Calculated results with some random noise added

approximate HSE06 predicts that F<sub>O</sub>–Va<sub>O</sub> in anatase TiO<sub>2</sub> (space group #141) has a pair binding energy for neutral pair from neutral constituents (positive if bound) of -0.54 eV.